Rough figures, taken from calculations and perturbed at random.

The E_CBM - E(2-/3-) for Sr on Hf's site next to Ti on Hf's site in monoclinic HfO2 (P21/c), according to approximate HSE06, is about 1.1 eV.
The approximate r2SCAN number for the W_sep (unrelaxed) of a Ti3La/a-SiO2 stack (remark: a learned potential made the glass) is 2.44 J m-2.
Within approximate r²SCAN (VASP, relaxed), the energy change on segregation from the bulk for Se-doped a-Ti0.50Si0.50/Si contact sample 23 (dopant on Si site 3, layer 1, coordination: 3 Ti + 3 Si) comes to about -2.20 eV.
Applied to a C_{O}-H_{i} pair in orthorhombic HfO2 (Pca2_1), approximate r2SCAN gives the metastable E(2-/3-) - E_VBM as 3.36 eV.
Checked the approximate HSE06 complex binding energy (neutral pair from neutral constituents, positive means attraction) for an Al_{Ge}-Ga_{Ge} pair in diamond-cubic Ge (remark: Al_Ge–Ga_Ge(0) may not be converged) and got about -0.5 eV.
According to approximate r2SCAN, the minimum energy found with respect to the nearest pair for charge +2 and defect–defect distance 3.56 Å for a F_{O}-Ge_{Al} pair in sapphire (Al2O3) equals -0.4 eV.
We report the approximate r2SCAN upper bound for the barrier height of long-range 3-D migration for diffusion of interstitial Mo in monoclinic O2Zr (P2_1/c, monoclinic, doubly positive, unpaired electrons: 2) (remark: In HSE06 the form with 0 unpaired electrons is 0.13 eV lower, and its own barrier is 3.35 eV) as about 2.59 eV.
We report the approximate HSE06 complex binding energy (Fermi energy at the valence band edge, positive means attraction) for a Ge_{Si}-Hf_{Si} pair in low quartz (O2Si) as -0.3 eV.
Approximate r2SCAN puts the 3D migration energy barrier E_m for diffusion of interstitial Ta in cubic O3Y2 (Ia-3, bixbyite, net charge +5) (remark: r2SCAN's barrier changed by -0.42 eV from the smaller supercell to the larger, so it may not be converged in the cell's size; In r2SCAN a form with the displaced host atom further from the guest, or the host further rearranged, lies up to 0.8 eV below the lowest compact form) at about 1.72 eV.
According to approximate HSE06, the E(1+/2-) - E_VBM for a Zr_{Sc}-V_{Sc} pair in cubic O3Sc2 (remark: the host may rearrange around Zr_Sc–v_Sc(+1)) equals 1.01 eV.
Method: approximate r²SCAN+rVV10 with HSE06 band edges; property: Φ_Bn; structure: the ZrIr3 (110) (Pm-3m)/RuSi (110) (P2_13) interface (remark: this method failed a lab check: a barrier's change between two metals on one substrate); value: about 0.22 eV.
Our approximate HSE06 estimate of the complex binding energy (neutral pair from neutral constituents, positive means attraction) for F on O's site next to a vacancy of Sn in rutile SnO2 (P42/mnm) (remark: the host may rearrange around F_O–v_Sn(0); F_O–v_Sn can rearrange into a lower defect; v_Sn(0) can rearrange into a lower defect; the host may rearrange around v_Sn(0); v_Sn can rearrange into a lower defect) is about 2.69 eV.
